Output of a DFT surrogate for real and hypothetical materials (not first-principles results).

When YHf₃Zn₁₂Co₈ in No. 82 is calculated with ML-DFT (r2SCAN), the free-carrier plasma frequency is 2.04 eV.

When KTlCaCl₆ in No. 217 is calculated with ML-r2SCAN+rVV10, the predicted band gap is 2.83 eV.

When the point defect Zr(V) in Sr₂VN₃ in No. 15 (in the growth that favours it most) is calculated with ML-r2SCAN with HSE06 band edges (remark: further charges may be stable), the formation energy with the Fermi level at midgap is 1.06 eV.

We ran ML-hybrid DFT (HSE06) on the point defect V(O) in Nb₂SnSeO₉ in No. 15 (remark: further charges may be stable) and found that its donor level (0/+1) above E_v is 2.88 eV.

When the (110) facet of β-Ni₂P₂O₇ (from the bulk band edges) is calculated with ML-r2SCAN+U, the ionization potential is 7.70 eV.

We ran ML-hybrid DFT (HSE06) on the point defect Ge(B) in RbNa₂BO₃ in No. 59 (remark: further charges may be stable) and found that its acceptor level (-1/0) above E_v is 3.32 eV.

When a-HfSiO₄ with a Zr₃Mo overlayer is calculated with ML-DFT (r2SCAN) (remark: a learned potential made the glass), the work per unit area to separate the interface without relaxation is 2.71 J/m^2.

We ran ML-DFT (r2SCAN) on a dilute Si dopant in Ag in No. 225 and found that its solution enthalpy referenced to the pure solute element is 0.88 eV.

We ran ML-HSE06 on a learned potential's paths on Cu migration by the interstitial mechanism in LiYHoCuO4 in R-3m (charge: 1, path: the easiest) and found that its migration energy barrier is 0.49 eV.

When Ag2HgGeTeS3 in Cm is calculated with ML-HSE06 with spin-orbit coupling where it matters, averaged at 300 K, over all directions, the avg. m_h* at the HSE06 level is 0.68 m_0.

We ran ML-DFT (r2SCAN) on amorphous Ge₁₉Si₈As₁₈Se₅₅ (remark: a learned potential made the glass) and found that its total dielectric constant (electronic + ionic) is 9.9.

When the point defect Al(Ca) in Ca₃AlP₃ in No. 62 is calculated with ML-r2SCAN with HSE06 band edges (remark: further charges may be stable), the donor level (0/+1) above E_v is 1.50 eV.